Be₃LiNOF₈ [Cc]; ML-DFT (r2SCAN); me*: 26 m0
PdGeSe₃ [Cmc2₁]; ML-r²SCAN+rVV10; me*: 0.6 m0
Sr3Al2As4 [C2/c]; ML-r²SCAN+rVV10; me*: 0.7 m0
C₂₄H₂₀Br₂O₆ [P-1]; ML-r²SCAN+rVV10; me*: 6 m0
DyPS₄ [C2/m]; ML-r²SCAN+rVV10; me*: 0.8 m0
C₅H₁₁ScNO₆ [Cc]; ML-r²SCAN+U+rVV10; me*: 16 m0
Sc₄Y₂S₉ [P-3c1]; ML-DFT (r2SCAN); me*: 1.8 m0
CdMgSe₂ [Pna2₁]; ML-r²SCAN+rVV10, without spin-orbit coupling, over all directions; me*: 0.19 m0
AgBaCrF6 [Cm]; ML-r²SCAN+U; me*: 2.0 m0
BaSiH₆ [R-3m]; ML-DFT (r2SCAN); me*: 0.4 m0
RuCoBaO₆ [P1]; ML-r²SCAN+U; me*: 6 m0
VBaRbF₆ [P3m1]; ML-r²SCAN+U; me*: 36 m0
Ga₂CaLiNa₃H₁₀ [P-1]; ML-DFT (r2SCAN); me*: 0.8 m0
HfSnO₄ [C2/m]; ML-r²SCAN+U; me*: 0.4 m0
CdSr₂Cl₆ [P4₂/mnm]; ML-r²SCAN+rVV10; me*: 0.5 m0
Al₂Sr₃Na₆Ge₃F₃₀ [P2₁/m]; ML-DFT (r2SCAN); me*: 0.7 m0
Ru₂TiO₆ [Pnnm]; ML-r²SCAN+U; me*: 2.0 m0
Co₂Ca₃Si₄O₁₄ [C2/c]; ML-r²SCAN+U; me*: 16 m0
scheelite holmium chromate; ML-r²SCAN+U; me*: 2.5 m0
CsB3H8 [Cmcm]; ML-DFT (r2SCAN); me*: 1.1 m0
Ca2PbTe3 [Immm]; ML-r²SCAN+rVV10; me*: 0.27 m0
SnCdCu₂TeS₃ [Cm]; ML-HSE06 + SOC; me*: 0.12 m0
CuCrC₂O₆ [R-3]; ML-DFT (r2SCAN); me*: 4 m0
Cd₃O₂S [Cc]; ML-DFT (r2SCAN); me*: 0.11 m0